Approximate values from a learned model (not calculations)

AgIn4Ga (space group I4/m) / ML-r2SCAN / predicted band gap: 0.0 eV
Fm-3m Au(111) on P-421m BaTe3(100) / ML-r2SCAN+rVV10 with HSE06 band edges (remark: this method failed a lab check) / electron barrier: 0.5 eV